These calculated values have been blurred a little, so none is exact

At the approximate HSE06 level, B on C's site next to B on C's site in 3C-SiC (F-43m) (remark: at or just beyond a band edge in HSE06) shows a E_C − ε(+4/+1) of 2.01 eV.

At the approximate HSE06 level, Al on Si's site next to interstitial K in α-quartz SiO2 (P3221) (remark: the host may rearrange around Al_Si–K_i(-2); some electrons of Al_Si–K_i(-2) may be the host's own; the host may rearrange around K_i(-1)) shows an association energy for Al_Si(-1) + K_i(-1) → Al_Si–K_i(-2) of -0.18 eV.

According to approximate HSE06, germanium on the zirconium site paired with substitutional nitrogen on the oxygen sublattice in monoclinic ZrO2 has a +4/+3 charge-state transition energy above the VBM of 1.07 eV.

According to approximate HSE06, beryllium substituting for aluminum paired with a missing nitrogen atom in wurtzite AlN has a pair binding energy at total charge +1 of 2.18 eV.